* NaGaW2O8 (space group P2/c), F on O's site: ML-DD-RSH-CAM (remark: further charges may be stable) transition level above valence band (0/-1) 5.32 eV
* cubic Cd3HgS4 (cadmium mercury sulfide) (space group No. 215), Mg_Hg: ML-r²SCAN with HSE06 band edges (remark: further charges may be stable) transition level above valence band (0/-1) 2.22 eV
* monoclinic intermetallic Ta2Pt2SnIn (space group No. 6), v_Ta: ML-r²SCAN with HSE06 band edges (remark: further charges may be stable) transition level above valence band (0/-1) 0.49 eV
* scheelite WCaO4, Li_Ca: ML-r²SCAN with HSE06 band edges (remark: further charges may be stable) transition level above valence band (0/-1) 1.02 eV
* ScAlP2 (space group Pmc21), Al on P's site: ML-HSE06 (remark: further charges may be stable) transition level above valence band (0/-1) 1.36 eV
* monoclinic Y2SiO5 (space group No. 15), v_Si: ML-r²SCAN with HSE06 band edges (remark: further charges may be stable) transition level above valence band (0/-1) 2.58 eV
* orthorhombic Pt2Pd3S8 (platinum palladium sulfide) (space group No. 55), v_Pt: ML-HSE06 (remark: further charges may be stable) transition level above valence band (0/-1) 0.69 eV
* tetragonal BeAg2GeSe4 (space group No. 82), Pd_Be: ML-r²SCAN with HSE06 band edges (remark: further charges may be stable) transition level above valence band (0/-1) 1.08 eV
* YSc2N3 (space group P-3m1), Mn on Y's site: ML-r²SCAN with HSE06 band edges (remark: further charges may be stable) transition level above valence band (0/-1) 0.71 eV
* cubic InP (indium phosphide) (space group No. 216), Al_In: ML-DD-RSH-CAM (remark: further charges may be stable) transition level above valence band (0/-1) 1.94 eV
* tetragonal La2O2Te (space group No. 139), Rh_La: ML-HSE06 (remark: further charges may be stable) transition level above valence band (0/-1) 0.47 eV
* hexagonal CaIn2P2 (calcium indium phosphide) (space group No. 194), N_P: ML-r²SCAN with HSE06 band edges (remark: further charges may be stable) transition level above valence band (0/-1) 1.09 eV
* GaAlO3 (space group R32), Fe on Ga's site: ML-DD-RSH-CAM (remark: further charges may be stable) transition level above valence band (0/-1) 5.29 eV
* orthorhombic Zn3CaRb9Cs3Br20 (space group No. 33), v_Br: ML-DD-RSH-CAM (remark: further charges may be stable) transition level above valence band (0/-1) 5.71 eV
* cubic Lu3Ga5O12 (lutetium gallium oxide) (space group No. 230), Co_Ga: ML-HSE06 (remark: further charges may be stable) transition level above valence band (0/-1) 2.55 eV
* tetragonal Ca2Ge7O16 (space group No. 117), Al_Ge: ML-r²SCAN with HSE06 band edges (remark: further charges may be stable) transition level above valence band (0/-1) 1.62 eV
* rhombohedral InZn3PTe3 (space group No. 160), C_P: ML-r²SCAN with HSE06 band edges (remark: further charges may be stable) transition level above valence band (0/-1) 0.01 eV
* ZnSnAsP (space group I212121), As vacancy: ML-r²SCAN with HSE06 band edges (remark: further charges may be stable) transition level above valence band (0/-1) 0.67 eV
* orthorhombic MgCu2SiS4 (space group No. 31), P_Si: ML-r²SCAN with HSE06 band edges (remark: further charges may be stable) transition level above valence band (0/-1) 1.81 eV
* monoclinic SbAsO4 (space group No. 11), S_As: ML-r²SCAN+rVV10 with HSE06 band edges (remark: further charges may be stable) transition level above valence band (0/-1) 3.05 eV
* PbS2 (space group I-42d), F on S's site: ML-DD-RSH-CAM (remark: further charges may be stable) transition level above valence band (0/-1) 1.17 eV
* MgZn2S3 (space group Imm2), Li on Zn's site: ML-r²SCAN with HSE06 band edges (remark: further charges may be stable) transition level above valence band (0/-1) 0.56 eV
* Pr3RhTe4 (space group I-42d), interstitial H: ML-HSE06 (remark: further charges may be stable; 4f levels left out) transition level above valence band (0/-1) 0.78 eV
* trigonal MgZnS2 (magnesium zinc sulfide) (space group No. 156), Li_Mg: ML-r²SCAN+rVV10 with HSE06 band edges (remark: further charges may be stable) transition level above valence band (0/-1) 0.77 eV
* monoclinic Ca2PtSnO6 (calcium platinum tin oxide) (space group No. 14), Al_Sn: ML-HSE06 (remark: further charges may be stable) transition level above valence band (0/-1) 0.31 eV
* hexagonal Ni4As2O9 (space group No. 176), H_As: ML-r²SCAN with HSE06 band edges (remark: further charges may be stable) transition level above valence band (0/-1) 1.92 eV
* orthorhombic Au2O7Se2 (space group No. 32), N_O: ML-r²SCAN+rVV10 with HSE06 band edges (remark: further charges may be stable) transition level above valence band (0/-1) 2.11 eV
* WO2 (space group R3m), O vacancy: ML-DD-RSH-CAM (remark: further charges may be stable) transition level above valence band (0/-1) 1.64 eV
* hexagonal Zn2HfSiO6 (space group No. 174), v_Hf: ML-r²SCAN with HSE06 band edges (remark: further charges may be stable) transition level above valence band (0/-1) 1.56 eV
* hexagonal Li2S2 (lithium sulfide) (space group No. 189), v_Li: ML-r²SCAN with HSE06 band edges (remark: further charges may be stable) transition level above valence band (0/-1) 0.60 eV
* monoclinic GeS2O6 (space group No. 14), W_O: ML-HSE06 (remark: further charges may be stable) transition level above valence band (0/-1) 4.02 eV
* monoclinic Al2Ca4Si2O11 (space group No. 5), Mg_Al: ML-DD-RSH-CAM (remark: further charges may be stable) transition level above valence band (0/-1) 2.06 eV